Surrogate-model predictions

When titanium on the hafnium site next to an extra, interstitial copper atom in monoclinic HfO2 (P21/c) is calculated with ML-estimated HSE06, the binding energy (positive if they attract) (Ti_Hf(0) + Cu_i(+1) → Ti_Hf–Cu_i(+1)) is 0.41 eV.